Surrogate-model predictions

Within surrogate r2SCAN, interstitial Ta, q = +2 in WSe2 (bulk 2H) is found to have a hopping barrier for long-range diffusion of 1.78 eV. Within ML-predicted HSE06, a nearest-neighbor pair of substitutional Si on the In sublattice and Li at an In site in bixbyite In2O3 (space group Ia-3) is found to have a complex binding energy for total charge +1 of 1.01 eV.